## α-TaBiO<sub>4</sub>, W on the Ta site (W<sub>Ta</sub>)
an ML model of the study of a defect (r²SCAN, against HSE06's band edges, with one trapped carrier's self-interaction removed) results
remark: further charges may be stable
defect formation energy (DFE) with E<sub>F</sub> at the center of the band gap, under defect-favoring growth conditions: -0.38 eV